Machine-learning estimates, not calculations

When a Fm-3m NaBr(100)/C2/m Gd3BiO3(100) junction is calculated with estimated r2SCAN+rVV10, the work of separation is 0.36 J/m².
We ran estimated r2SCAN+rVV10 on an I4/mmm In(110)/I4/mcm BaTe2(112) junction (remark: this method failed a lab check: work of separation) and found that its work of separation is 0.75 J/m².
When an Im-3m W(111)/Cmcm CsCuO(010) junction is calculated with estimated r2SCAN+rVV10 (remark: this method failed a lab check: work of separation), the work of separation is 0.9 J/m².
We ran estimated r2SCAN+rVV10 on Ir(111) on S-terminated 211 MAX-type Ti2SC(0001) (remark: this method has passed no lab check, and failed one on pairs that react) and found that its work of separation is 1.88 J/m².
When a Pbam Ru5Si3(010)/P4/mmm CoPt(100) junction is calculated with estimated r2SCAN+rVV10, the work of separation is 4.17 J/m².
We ran estimated r2SCAN+rVV10 on a R-3c IrF3(01-12)/Pnma SrCO3(101) junction and found that its work of separation is 1.35 J/m².
We ran estimated r2SCAN+rVV10 on Fd-3m ZrW2(110) on R32 Ni3Se2(01-12) and found that its work of separation is 3.27 J/m².
We ran estimated r2SCAN+rVV10 on a Fm-3m PtSn2(111)/Pm-3m ThRh3(110) junction and found that its work of separation is 3.25 J/m².